Estimates, from a fitted model

Columns: ML-estimated rigidity [GPa]; ML-estimated total thermal conductivity [W/mK]; ML-estimated average volume per atom [Å³]; ML-estimated formation enthalpy [eV atom⁻¹]; ML-estimated bulk modulus [gigapascals]
Nd2Co3Cu9As7 is 46.0 9.1 15.2 -0.40 105
MnAl1.8In0.2O4 is 83 6.7 10.3 -3.00 194
B6S is 188 66 8.8 -0.42 180
Gd2Y4Al2ZnO13 is 74 2.54 12.8 -3.64 157
Ni2RuB2 is 103 20.2 9.2 -0.29 251
CuTa2F12 is 15.0 1.69 13.8 -3.07 21.7
Cd0.94Ni0.06F2 is 31.9 2.94 13.0 -2.40 101
B3C2 is 174 65 7.7 -0.16 222